Calculated results with some random noise added

Compound, Space group, Case, Theory, Remark, Result
HfO2, Pca21, Y on the Hf sublattice paired with substitutional Y on the Hf site at nearest-neighbour distance, approximate HSE06, -, stabilization energy of the pair in Y_Hf(0) + Y_Hf(0) → Y_Hf–Y_Hf(0) -0.28 eV
Al2O3, C2/m, "vanadium migration by the interstitial mechanism, θ-phase, charge +2, unpaired electrons: 3", approximate HSE, "r2SCAN's barrier changed by +0.36 eV from the smaller supercell to the larger, so it may not be converged in the cell's size; By the program's test, r2SCAN's top is a crossing of two electronic states, and not a smooth saddle", ΔEm ([0 1 0] direction) 0.98 eV
4H-SiC, -, C vacancy paired with a vanadium atom occupying a Si lattice site, approximate HSE06, -, binding energy (positive if they attract) (vanadium_Si(0) + v_C(+2) → vanadium_Si–v_C(+2)) 0.58 eV
HfZrO4, Pc, "carbon in place of one oxygen atom next to a Si_Hf substitution, an ordered alloy", approximate HSE06, -, binding energy in the neutral charge state 1.7 eV